Crystal	Method	Remark	Interfacial work of separation [J m⁻²]
Nb(110)/K-terminated KMgF<sub>3</sub>(001)	ML-r²SCAN+rVV10	this method failed a lab check	0.3
Pb(001)/SnO<sub>2</sub>(101)	ML-r²SCAN+rVV10	this method failed a lab check	1.1
Pt(111)/NbB(010)	ML-r²SCAN+rVV10	this method failed a lab check	5.3
Ir(111)/ZrN(110)	ML-r²SCAN+rVV10	this method failed a lab check	4.1
Al(111)/ZrSi(210)	ML-r²SCAN+rVV10	this method failed a lab check	2.2
Bi(0001)/Ti-terminated Ti<sub>5</sub>Si<sub>3</sub>(0001)	ML-r²SCAN+rVV10	this method failed a lab check	1.7
In(101)/HfGeO<sub>4</sub>(112)	ML-r²SCAN+rVV10	this method failed a lab check	1.3
Ru(0001)/VSi<sub>2</sub>(11−21)	ML-r²SCAN+rVV10	this method failed a lab check	4.8
Au(111)/B-terminated AlB<sub>2</sub>(10−14)	ML-r²SCAN+rVV10	this method failed a lab check	2.4
Na(110)/Ta<sub>2</sub>C(01−12)	ML-r²SCAN+rVV10	this method failed a lab check	1.3
Re(0001)/LaAlO<sub>3</sub>(11−20)	ML-r²SCAN+rVV10	this method failed a lab check	1.5
Co(0001)/Re-terminated ReB<sub>2</sub>(0001)	ML-r²SCAN+rVV10	this method failed a lab check	5.0
Pt(111)/LaB<sub>6</sub>(111)	ML-r²SCAN+rVV10	this method failed a lab check	3.1
CuAu(101)/LaOBr(001)	ML-r²SCAN+rVV10	this method failed a lab check	0.4
Co(0001)/TeO<sub>2</sub>(100)	ML-r²SCAN+rVV10	this method failed a lab check	1.1
Fe(110) on BeO(11−20) (wurtzite structure)	ML-r²SCAN+rVV10	this method failed a lab check	1.1
RuAl(110) on NaTaO3(010) (orthorhombic perovskite structure)	ML-r²SCAN+rVV10	this method failed a lab check	0.7
Ni(111)/KBr(001)	ML-r²SCAN+rVV10	this method failed a lab check	0.5
Ba(110)/V-terminated V<sub>3</sub>Si(001)	ML-r²SCAN+rVV10	this method failed a lab check	1.9
Al(001)/KCl(001)	ML-r²SCAN+rVV10	this method failed a lab check	0.2
Ca(001)/Mo<sub>2</sub>B(101)	ML-r²SCAN+rVV10	this method failed a lab check	2.3
RuAl(110)/B-terminated Mo<sub>2</sub>B(001)	ML-r²SCAN+rVV10	this method failed a lab check	4.5
Ta(110)/Mo<sub>2</sub>N(101)	ML-r²SCAN+rVV10	this method failed a lab check	4.9
Zn(0001)/AlPO<sub>4</sub>(10−12)	ML-r²SCAN+rVV10	this method failed a lab check	0.3